Throughout this document, values are a machine-learned model's estimates of what the named functional would produce, not calculations or measurements. Some random noise has been added.

For a system consisting of an interstitial Cu atom bound to a dopant-vacancy complex of composition InV in silicon (remark: all defects neutral), the ML-estimated HSE06 incremental interstitial binding energy is 3.0 eV.
In the case of Ta at an interstitial site and substitutional O on the Si site side by side in SiGe, ordered as zinc blende (the real alloy is random) (remark: all defects neutral), the defect-pair binding energy from ML-estimated HSE06 is about 3.03 eV.
In the ML-estimated HSE06 description of a single O interstitial held at the vacancy-dopant cluster Sb4V in germanium, the trap binding energy (last interstitial only, all species neutral, positive if trapped) is 0.82 eV.
The ML-estimated HSE06 data give the pair binding energy (neutral charge states, negative if unbound) for a single Pt atom replacing Si and the Hf interstitial side by side in SiGe as 2.05 eV.
Within ML-estimated HSE06, the defect-pair binding energy (all species neutral, positive for attraction) for Cd substituting for Si with Co at an interstitial site as its nearest neighbour in SiGe, ordered as zinc blende (the real alloy is random) comes to about 1.4 eV.
What does ML-estimated HSE06 give for the binding energy (neutral pair relative to its separate neutral parts, positive if bound) of one Hf atom in an interstitial position next to F on the Ge sublattice in germanium? 2.5 eV.
In the ML-estimated HSE06 description of the Fe_i defect as a nearest neighbour of the Mg_Ge substitutional defect in SiGe, ordered as zinc blende (the real alloy is random), the neutral binding energy (referenced to the two isolated neutral defects, positive if pairing is favoured) is about 2.22 eV.
We consider a vacancy whose nearest neighbours include four S in germanium after capturing an interstitial N atom, for which the ML-estimated HSE06 sequential binding energy (energy with which the preformed neutral cluster holds one further neutral interstitial) is 1.79 eV.
ML-estimated HSE06 | the Hf-on-Ge substitution as a nearest neighbour of Na substituting for Ge in germanium | binding energy (energy released when two neutral defects form a neutral pair) | 2.23 eV
For a system consisting of a substitutional Co atom directly beside an extra Fe atom between lattice sites in Ge (Fd-3m), the ML-estimated HSE06 complex binding energy (sum of the two neutral formation energies minus that of the neutral pair) is 1.6 eV.
Turning to the Au-on-Si substitution in the first coordination shell of one La atom in place of a host Ge atom in SiGe, ordered as zinc blende (the real alloy is random), the ML-estimated HSE06 complex binding energy (sum of the two neutral formation energies minus that of the neutral pair) amounts to 1.5 eV.
The interstitial detachment energy (cost of moving the added interstitial far from the cluster, all species neutral) for an extra Pd atom between lattice sites bound to a vacancy with one Se on neighbouring lattice sites in Ge, according to ML-estimated HSE06, is 3.00 eV.
